## glassy Ca52Cu48
ML-r2SCAN results
remark: a learned potential made the glass
mass density (ρ): 3.34 g cm⁻³

## amorphous W44Ge23La22Si11 oxide
ML-r2SCAN+rVV10 results
remark: a learned potential made the glass
mass density (ρ): 5.28 g cm⁻³

## TeO2–Ta2O5–Bi2O3 glass (75 mol% TeO2, 20 mol% Ta2O5, 5 mol% Bi2O3)
ML-r2SCAN+rVV10 results
remark: a learned potential made the glass
mass density (ρ): 6.42 g cm⁻³

## glassy Co75La25
ML-r2SCAN results
remark: a learned potential made the glass
mass density (ρ): 7.63 g cm⁻³